Estimates, from a fitted model

Table. ML-estimated band gap [eV].
NaYGeS4, 3.08
FeCrSr2Si3O12, 2.45
MoS0.59Se1.41, 1.63
PPtS, 1.22
Ga5As3Se2O, 1.69
Sr3PN, 1.31
Mg0.7S0.55Ga0.45P0.3, 2.33
CaSb1.8Bi0.2O6, 3.62
GeNF, 4.24
NbK2P2S8, 2.14
SiTiOs2, 0.41
In1.98Co0.02O3, 3.12
NiY2CaO5, 2.69
Mo2P3Pd18S15Cl9, 1.46
Sr0.25Ba0.75Nb2V2O11, 2.11
Zr4Ge2Pb2O9F10, 4.76
Sn0.94In0.06S, 1.08
InHg4As0.88Br5.12, 2.21
Zn2NBr0.6Cl0.4, 3.13
TlLiZnS2, 2.35
K2PdBr6, 1.60
trigonal Gd2Se0.9S0.1O2 (P-3m1, trigonal), 3.63
GaBr3O9, 4.85
Hg0.96Cd0.04HI, 2.85